Estimates for ideal, clean interfaces

hexagonal Sc₅Si₃(0001)/cubic zinc sulfide (111)B junction | estimated r²SCAN+rVV10 (remark: this method failed a lab check: work of separation) | work of separation (WoS): 2.3 J/m^2
rhombohedral RbNdS₂(101̄1)/cubic zinc selenide (110) junction | estimated r²SCAN+rVV10 | work of separation (WoS): 0.4 J/m^2
cubic niobium-germanium(100)/hexagonal thulium(101̄0) junction | estimated r²SCAN+rVV10 | work of separation (WoS): 3.2 J/m^2
Fm-3m RbF(100) on Pm-3m UO3(110) | estimated r²SCAN+rVV10 | work of separation (WoS): 0.6 J/m^2
orthorhombic platinum monogermanide (001)/orthorhombic distrontium silicide (001) junction | estimated r²SCAN+rVV10 (remark: this method failed a lab check: work of separation) | work of separation (WoS): 1.8 J/m^2
P4/mbm Nb3B2(110) on Fd-3m ScNi2(100) | estimated r²SCAN+rVV10 | work of separation (WoS): 4.2 J/m^2
cubic hafnium dodecaboride (111)/rhombohedral ferric oxide (0001) junction | estimated r²SCAN+rVV10 (remark: this method failed a lab check: work of separation) | work of separation (WoS): 2.3 J/m^2
P63/mmc Hf2S(0001) on P6/mmm LaCu2(0001) | estimated r²SCAN+rVV10 | work of separation (WoS): 3.6 J/m^2